Surrogate-model predictions

Calculations on the nearest-neighbour configuration of interstitial N and an interstitial Be atom in low quartz (SiO2) with ML-estimated HSE06 yield a binding energy (positive if they attract) (Be_i(+2) + N_i(+1) → Be_i–N_i(+3)) of -1.75 eV.
Calculations on interstitial Fe next to interstitial Fe in diamond cubic Si in Fd-3m with estimated HSE06 yield a neutral complex dissociation energy of 0.35 eV.
With surrogate HSE06, we obtain for Al on Zn's site next to Ge on Zn's site in wurtzite ZnO a binding energy (positive if they attract) (Fermi level at the valence band's top) of -0.97 eV.
Calculations on Te on the N sublattice directly beside the Cl_N substitutional defect in wurtzite GaN with estimated HSE06 yield a neutral binding energy of 0.17 eV.
With ML-predicted HSE06, we obtain for the H_i-K_i pair in α-Al2O3 in R-3c a binding energy (positive if they attract) (Fermi level at the valence band's top) of -0.1 eV.
With ML-HSE06, we obtain for a nearest-neighbor pair of substitutional Cd on the Ga sublattice and Be on the Ga site in β-Ga2O3 in C2/m a binding energy with pair and constituents neutral of 0.73 eV.
Calculations on B on In's site next to interstitial Fe in InGaZnO4 in P2/m (an ordered alloy) with ML-HSE06 yield a binding energy of the +4 complex of 1.35 eV.
With ML-HSE06, we obtain for In occupying one C site immediately neighbouring Sr on the Si sublattice in 4H-SiC a fixed-charge binding energy (q = -3) of -0.5 eV.
Calculations on the nearest-neighbour pair of the Cu_i defect and the H interstitial in zinc-blende GaAs with ML-predicted HSE06 yield a neutral binding energy of 1.85 eV.
Calculations on substitutional W on the Zr sublattice next to a H atom at an interstitial site in monoclinic ZrO2 in P21/c with ML-predicted HSE06 yield a neutral-state association energy of 1.61 eV.
With surrogate HSE06, we obtain for the first-neighbour pair formed by substitutional B on the Ti site and a vacancy left by a missing O atom in anatase TiO2 in I41/amd a binding energy (positive if they attract) (B_Ti(-1) + v_O(+2) → B_Ti–v_O(+1)) of 0.85 eV.
Calculations on the nearest-neighbour configuration of N at a site normally held by B and a single K interstitial in bulk hexagonal BN with ML-predicted HSE06 yield an association energy for N_B(-1) + K_i(+1) → N_B–K_i(0) of 3.05 eV.